Machine-learning estimates, not calculations

ML-HSE06 run on monoclinic HfO2 [P21/c], Ba_Hf-Li_Hf complex finished: charge-neutral pair binding energy = 2.28 eV